Surrogate-model predictions

Q: What does ML-predicted r2SCAN+rVV10 give for yttrium(0001) on BaO-terminated cubic perovskite-structured barium zirconate (001) (remark: this method failed a lab check: a work of adhesion's change between two substrates)?
A: The work of separation is 1.3 J m-2.